Surrogate-model predictions

2H-AlN, As_N-As_N pair; ML-predicted HSE06 (remark: shallow levels aren't counted); transition level above valence band (+2/+1) 1.8 eV
β-Si3N4 (P63/m), complex of substitutional Li on the Si sublattice and Lu replacing a Si atom; ML-HSE06 (remark: shallow levels aren't counted); distance of the -3/-4 level below the conduction band 2.28 eV
monoclinic HfO2 (P21/c), In at a site normally held by Hf directly beside a single C atom replacing Hf; surrogate HSE06 (remark: shallow levels aren't counted); -3/-5 ionization level above the VBM 5.24 eV
3C-SiC, F on Si's site next to Te on Si's site; ML-estimated HSE06 (remark: shallow levels aren't counted); E_C − ε(+2/+1) 1.09 eV
wurtzite ZnO, nearest-neighbour pair of an interstitial Cu atom and substitutional Nb on the Zn site; ML-HSE06 (remark: shallow levels aren't counted); location of ε(+3/+2) above the valence band edge 1.48 eV
wurtzite GaN, Ta on Ga's site next to Ta on Ga's site; surrogate HSE06; fixed-charge binding energy for Ta_Ga(0) + Ta_Ga(+1) → Ta_Ga–Ta_Ga(+1) 0.88 eV
bulk 2H-MoS2, interstitial Ta in the +1 charge state; estimated r2SCAN; diffusion barrier 1.47 eV
monoclinic ZrO2, gallium replacing a zirconium atom next to a lithium interstitial; ML-predicted HSE06; binding energy (attraction positive) for Ga_Zr(+1) + Li_i(+1) → Ga_Zr–Li_i(+2) 0.47 eV
bixbyite In2O3 (Ia-3), N on O's site next to interstitial vanadium (V, which isn't a vacancy); estimated HSE06 (remark: shallow levels aren't counted); (6+/5+) level relative to the valence band maximum 0.4 eV
alpha-Al2O3 (R-3c), Ca occupying one Al site directly beside P occupying one O site; estimated HSE06; binding energy with the Fermi level at the valence band's top 2.91 eV
TiC, C-site F with an adjacent C vacancy, rock-salt; estimated r2SCAN; kinetic barrier to long-range diffusion 3.59 eV
low quartz (SiO2), first-neighbour pair formed by the Zn-on-Si substitution and one Zn atom in place of a host Si atom; estimated HSE06; pair binding energy at total charge -4 -2.57 eV
Si (Fd-3m), C_int(-1), diamond-cubic; surrogate HSE06; rate-limiting migration barrier 0.63 eV
MgO (Fm-3m), vacancy-mediated Se diffusion, rock-salt, on O's site, paired with a vacancy of O, charge +2; ML-estimated HSE06; kinetic barrier to long-range diffusion 2.76 eV
C (Fd-3m), Pd_C-S_C complex; ML-estimated HSE06 (remark: shallow levels aren't counted); transition level below conduction band (+2/+1) 4.9 eV